Estimates, from a fitted model

Columns: ML-estimated energy of formation [eV atom⁻¹]; ML-estimated heat conductivity [W/(m K)]; ML-estimated linear thermal expansion coefficient [10⁻⁶/K]; ML-estimated rigidity modulus [gigapascals]; ML-estimated volume per atom [Å³]
Na2ZrI4Cl2: -1.5, 0.70, 30.9, 6.4, 34.9
Eu1 O4 Ti2: -3.3, 3.13, 11.0, 90, 11.80
Cu2 I1 Si2: -0.15, 6.3, 13.9, 29, 20.4
Zn3 Zr2: -0.38, 15.5, 12.5, 55, 17.63
Cd6 Ge2 Si3 Zr2: -0.28, 13.8, 13.6, 48, 19.64
CSn1.27Zn1.73: 0.16, 14.9, 12.8, 35, 17.37
FeI3: -0.30, 1.11, 28.2, 7.8, 35.6
Mg1 O6 Pt1 Te1: -1.5, 9.7, 7.1, 78, 11.15